These calculated values have been blurred a little, so none is exact

When the first-neighbour pair formed by an empty Al lattice site and the N-on-O substitution in rhombohedral LaAlO3 (R-3c) is calculated with approximate HSE06, the +1/-3 level below the conduction band minimum is 2.23 eV.
We ran approximate HSE06 on the P-on-Ge substitution with O at an interstitial site as its nearest neighbour in SiGe, ordered as zinc blende (the real alloy is random) and found that its transition level below conduction band (+1/-1) is -0.11 eV.